* rhombohedral Hf2ZrTi3BiN5 in R-3m: ML-r2SCAN ρ(300 K) 38.6 μΩ-cm
* Zr8V16Te9C6 in C2/m: ML-r2SCAN ρ(300 K) 153 μΩ-cm
* tetragonal Zr12CuAl3 in P4/mmm: ML-PBEsol ρ(300 K) 71 μΩ-cm
* Sc2Mg2C in R-3m: ML-PBEsol ρ(300 K) 17.9 μΩ-cm